Calculated results with some random noise added

At the approximate DFT-HSE06 level, the manganese–arsenic complex (Mn_Ga–As_N) in wurtzite gallium mononitride in #186 shows an E_bind (positive if bound) for neutral defects of 0.77 eV. According to approximate DFT-HSE06, the hafnium–carbon complex (Hf_Si–C_Si) in beta-trisilicon tetranitride (remark: some electrons of C_Si–Hf_Si(-4) may be the host's own; C_Si–Hf_Si(-4) may not be converged; C_Si(-4) can rearrange into a lower defect; some electrons of C_Si(-4) may be the host's own; C_Si(-4) may not be converged; some electrons of Hf_Si(-2) may be the host's own) has an E_bind (positive if bound) for Fermi energy at the conduction band edge of 0.75 eV. At the approximate DFT-HSE06 level, the silicon–oxygen complex (Si_Ga–O_As) in ZB gallium monoarsenide (remark: the host may rearrange around O_As(-1)) shows an E_bind (positive if bound) for (O_As-Si_Ga)^{0} from O_As^{-} + Si_Ga^{+} of 0.84 eV. According to approximate DFT-HSE06, the vacancy–magnesium complex (V_In–Mg_In) in bixbyite diindium trioxide has a trap level Et − Ev (-/3-) of 2.72 eV. At the approximate DFT-HSE06 level, C on O's site next to interstitial Na in alpha-quartz SiO2 in P3221 shows a trap level Et − Ev (0/-) of 4.15 eV. According to approximate DFT-HSE06, La on Zr's site next to Y on Zr's site in monoclinic ZrO2 in P21/c (remark: the host may rearrange around La_Zr–Y_Zr(+2); the host may rearrange around La_Zr(+2); the host may rearrange around Y_Zr(+1)) has an E_bind (positive if bound) for Fermi level at the host's own trapped hole's level of 0.59 eV. According to approximate DFT-HSE06, Ca_i diffusion in orthorhombic disilicon dinitride oxide (charge state +2) has a migration energy along [0 0 1] of 1.04 eV. According to approximate DFT-r2SCAN, vacancy-assisted diffusion of substitutional selenium on sulfur sites in bulk 2H-moly disulfide (charge state 0) (remark: At the highest saddle the closed shell isn't the lowest electronic state; If the spin changes on the way, to 2 unpaired electrons, the barrier in r2SCAN could be as low as 2.49 eV; If the spin changes on the way, to 2 unpaired electrons, the barrier in HSE06 could be as low as 2.41 eV) has a ΔEm for migration in the (0 0 1) plane of 3.04 eV. At the approximate DFT-HSE06 level, the lanthanum–lanthanum complex (La_Zr–La_Hf) in hafnium zirconate in #7 (an ordered alloy) shows an E_bind (positive if bound) for (La_Hf-La_Zr)^{0} from La_Hf^{0} + La_Zr^{0} of 0.76 eV. At the approximate DFT-HSE06 level, the silicon–sulfur complex (Si_Hf–S_O) in m-hafnium(IV) oxide (remark: a level of S_O–Si_Hf may be missing) shows an E_bind (positive if bound) for (S_O-Si_Hf)^{0} from S_O^{0} + Si_Hf^{0} of 1.85 eV. At the approximate DFT-HSE06 level, the nitrogen–gold complex (N_Si–Au_Si) in diamond cubic elemental silicon (remark: at or just beyond a band edge in HSE06) shows a trap level Et − Ev (-/2-) of 1.02 eV. At the approximate DFT-HSE06 level, the iron–beryllium complex (Fe_Ga–Be_Ga) in monoclinic gallium sesquioxide shows a trap level Et − Ev (+/0) of 0.2 eV. According to approximate DFT-HSE06, the yttrium–lanthanum complex (Y_Al–La_Al) in α-aluminum(III) oxide (remark: some electrons of La_Al–Y_Al(-2) may be the host's own) has an E_bind (positive if bound) for Fermi energy at the conduction band edge of 0.41 eV. At the approximate DFT-HSE06 level, the oxygen–hafnium complex (O_i–Hf_Y) in C-type yttrium sesquioxide shows a trap level Et − Ev (2+/+) of 0.01 eV. According to approximate DFT-HSE06, the silicon–gallium complex (Si_C–Ga_Si) in 4H-carborundum (remark: Ga_Si–Si_C(+1) can rearrange into a lower defect; Ga_Si–Si_C can rearrange into a lower defect) has a trap level Et − Ev (+/0) of 0.35 eV. According to approximate DFT-HSE06, the vacancy–beryllium complex (V_Al–Be_Al) in wurtzite aluminium nitride in #186 (remark: Be_Al–v_Al(-4) may not be converged; Be_Al–v_Al can rearrange into a lower defect; v_Al can rearrange into a lower defect) has an E_bind (positive if bound) for (Be_Al-V_Al)^{4-} from Be_Al^{-} + V_Al^{3-} of -1.28 eV. At the approximate DFT-HSE06 level, vacancy-assisted diffusion of substitutional oxygen on sulfur sites in zincblende zinc monosulfide (charge state 0) shows a migration barrier for 3D percolation of 2.8 eV. At the approximate DFT-HSE06 level, Li_i diffusion in diamond-cubic carbon (charge state +1) shows a migration barrier for 3D percolation of 1.81 eV. According to approximate DFT-r2SCAN, C_i diffusion in fcc elemental rhodium has a migration barrier for 3D percolation of 1.98 eV.